Estimated by a model fitted to DFT

* diamond, one Pt atom in place of a host C atom and substitutional N on the C site side by side: estimated HSE06 (remark: shallow levels aren't counted) +1/0 level relative to the VBM 1.82 eV
* 4H-SiC in P63mc, complex of Mg replacing a Si atom and a Li atom at an interstitial site: ML-estimated HSE06 (remark: shallow levels aren't counted) transition level above valence band (0/-1) 0.68 eV
* monoclinic ZrO2, Zn on Zr's site next to interstitial Ni: estimated HSE06 (remark: shallow levels aren't counted) -1/-2 charge-state transition energy above the VBM 3.67 eV
* α-quartz SiO2, N_O-O_i complex: ML-HSE06 (remark: shallow levels aren't counted) transition level above valence band (0/-1) 3.78 eV